Machine-learning estimates, not calculations

When a Zn-for-Si substitution next to a Ta-for-Si substitution in disilicon dinitride oxide (space group Cmc2<sub>1</sub>) is calculated with ML-predicted hybrid DFT (HSE06), the pair binding energy for (Ta<sub>Si</sub>–Zn<sub>Si</sub>)[3−] from Ta<sub>Si</sub>[−] + Zn<sub>Si</sub>[2−] (energy released on pairing) is -0.79 eV.